a-SiO2/(Al,Na)Ox/a-HfO2 (Al:Na = 75:25 in the interlayer) by ML-r²SCAN (remark: a learned potential made the glass; this method failed a lab check; the HfO2 is largely crystalline) → threshold shift -0.460 V
Ca3Sn2Sb4 (space group C2/c) by ML-HSE → predicted band gap 0.56 eV